Estimates for ideal, clean interfaces

{"formula": "cubic TiRu(100)/hexagonal Tm(0001) interface", "xc": "ML-r²SCAN+rVV10", "interface separation energy [J m⁻²]": 4.29}
{"formula": "cubic PbTe(100)/cubic BaSnO3(100) interface", "xc": "ML-r²SCAN+rVV10", "interface separation energy [J m⁻²]": 0.79}